Estimated by a model fitted to DFT

estimated HSE06 run on rutile SnO2 [P42/mnm, tetragonal], vacancy-germanium pair (V_Sn–Ge_Sn) finished: binding energy ((Ge_Sn-V_Sn) (q = -4) formed from Ge_Sn (q = 0) + V_Sn (q = -4), positive if bound) = 0.39 eV
ML-estimated HSE06 run on cubic Y2O3 [Ia-3], F on O's site next to In on Y's site finished: binding energy ((F_O-In_Y) (q = -1) formed from F_O (q = -1) + In_Y (q = 0), positive if bound) = 0.95 eV
estimated HSE06 run on zinc-blende Si0.5Ge0.5 [F-43m, cubic], tin-phosphorus pair (Sn_Si–P_Ge), an ordered alloy finished: binding energy ((P_Ge-Sn_Si) (q = +1) formed from P_Ge (q = +1) + Sn_Si (q = 0), positive if bound) = 0.19 eV
ML-predicted HSE06 run on Si, cobalt-phosphorus pair (Co_i–P_Si) finished: binding energy (neutral defects, positive if bound) = 0.24 eV
ML-predicted HSE06 run on HfZrO4 [Pc], Ta on Zr's site next to W on Hf's site, an ordered alloy finished: binding energy ((Ta_Zr-W_Hf) (q = 0) formed from Ta_Zr (q = 0) + W_Hf (q = 0), positive if bound) = 0.29 eV
estimated HSE06 run on cubic BAs, titanium-sulfur pair (Ti_B–S_As) finished: binding energy ((S_As-Ti_B) (q = 0) formed from S_As (q = +1) + Ti_B (q = 0) + e⁻, positive if bound) = 1.09 eV
ML-predicted HSE06 run on GaN, lanthanum-boron pair (La_Ga–B_Ga) finished: binding energy ((B_Ga-La_Ga) (q = 0) formed from B_Ga (q = 0) + La_Ga (q = 0), positive if bound) = 0.57 eV
surrogate HSE06 run on monoclinic ZrO2 [P21/c], Ag on Zr's site next to a vacancy of Zr finished: binding energy ((Ag_Zr-V_Zr) (q = -1) formed from Ag_Zr (q = -1) + V_Zr (q = 0), positive if bound) = 1.13 eV